At the ML-DFT-r2SCAN level, Pr₃Si₂O₈Cl in C2/c shows an average electron effective mass of 1.14 mₑ.
At the ML-DFT-r2SCAN level, CaCuSi in P6₃/mmc shows a plasma frequency ω_p of 5.34 eV.
At the ML-HSE06+SOC level, Zn0.25Cd0.75Se/Zn0.125Mg0.875Se on InP(001) (remark: this method failed a lab check) shows a conduction band offset of Zn₀.₁₂₅Mg₀.₈₇₅Se with respect to Zn₀.₂₅Cd₀.₇₅Se of 1.04 eV.
According to ML-r²SCAN+rVV10, PtTiTe₂ in P2₁/c has a formation energy per atom of -0.71 eV per atom.